# Estimates from a network trained on simulations for materials that may not exist

Ta3Sn on β-Ga2O3(100) was studied in ML-r²SCAN with HSE06 band edges (remark: this method failed a lab check), where its electron barrier equals 0.45 eV.